Estimated by a model fitted to DFT

[ML-r2SCAN+rVV10] Fm-3m Ag(100) on Cmcm TiSi2(021): separation work = 2.04 J/m²
[ML-r2SCAN+rVV10] monoclinic Pt5Se4 (001) on top of cubic ZrRu (100): separation work = 3.38 J/m²
[ML-r2SCAN+rVV10] rhombohedral Bi (01-12) on top of hexagonal LaZn5 (11-21): separation work = 1.71 J/m²
[ML-r2SCAN+rVV10] cubic Ta3Al2C (100) on top of α-Th (110): separation work = 3.33 J/m²
[ML-r2SCAN+rVV10] Fd-3m NdMg2(111) on Fm-3m K2PdCl6(111) (remark: this method failed a lab check: work of separation): separation work = 2.53 J/m²
[ML-r2SCAN+rVV10] tetragonal Ba2Nb5O9 (001) on top of skutterudite IrAs3 (100) (remark: this method failed a lab check: work of separation): separation work = 1.35 J/m²
[ML-r2SCAN+rVV10] Fm-3m Au(111) on R-3m SnSb2Te4(0001) (remark: this method failed a lab check: work of separation): separation work = 0.76 J/m²
[ML-r2SCAN+rVV10] monoclinic Ga2Se3 (010) on top of cubic CaF2 (110): separation work = 0.79 J/m²
[ML-r2SCAN+rVV10] F-43m ScNiSb(110) on I4/mmm Ba2ZrO4(001): separation work = 1.28 J/m²
[ML-r2SCAN+rVV10] perovskite Ti3AlN (111) on top of hexagonal MoS2 (0001) (remark: this method failed a lab check: work of separation): separation work = 1.54 J/m²
[ML-r2SCAN+rVV10] face-centered cubic Rh (110) on top of fluorite-type PtIn2 (111): separation work = 3.42 J/m²
[ML-r2SCAN+rVV10] hexagonal Zn (10-10) on top of ε-Ni3N (10-11): separation work = 3.85 J/m²
[ML-r2SCAN+rVV10] rhombohedral Pt3Te4 (0001) on top of hexagonal BeO (10-10) (remark: this method failed a lab check: work of separation): separation work = 0.35 J/m²
[ML-r2SCAN+rVV10] P-3m1 ThCu2P2(0001) on F-43m InP(111)B: separation work = 1.25 J/m²
[ML-r2SCAN+rVV10] monoclinic Nb2Se (001) on top of rutile-type RuO2 (101): separation work = 2.13 J/m²
[ML-r2SCAN+rVV10] Pnma IrGe(001) on P6/mmm LaCu2(0001): separation work = 2.79 J/m²
[ML-r2SCAN+rVV10] B2 YbIn (110) on top of tetragonal TaO2 (110): separation work = 1.87 J/m²
[ML-r2SCAN+rVV10] hexagonal Li3As (0001) on top of cubic GaSb (111)A: separation work = 1.12 J/m²
[ML-r2SCAN+rVV10] CuAu (101)/GeO2 (110) (rutile structure) (remark: this method failed a lab check: a work of adhesion's change between two substrates): ideal work of separation (W_sep) = 0.92 J/m²
[ML-r2SCAN+rVV10] trigonal MgBe2N2 (10-11) on top of orthorhombic Sr3As4 (110): separation work = 0.47 J/m²
[ML-r2SCAN+rVV10] 1T-PtTe2 (0001) on top of cubic Cs2TeBr6 (111) (remark: this method failed a lab check: work of separation): separation work = 0.27 J/m²
[ML-r2SCAN+rVV10] Im-3m Na(111) on R3m BaTiO3(11-20) (remark: this method failed a lab check: work of separation): separation work = 0.83 J/m²
[ML-r2SCAN+rVV10] rhombohedral B13C2 (0001) on top of cubic SiGe (110) (remark: this method failed a lab check: work of separation): separation work = 2.87 J/m²
[ML-r2SCAN+rVV10] Fm-3m Co2MnSi(110) on C2/m In2Ge2O7(110) (remark: this method failed a lab check: work of separation): separation work = 1.55 J/m²